| formula | method | remark | estimated E<sub>g</sub> (without band tails) [eV] |
|---|---|---|---|
| glassy GeSbTeSe (atomic ratio Ge:Sb:Te:Se = 13:11:43:33) | ML-DFT-HSE06 | a learned potential made the glass | 1.5 |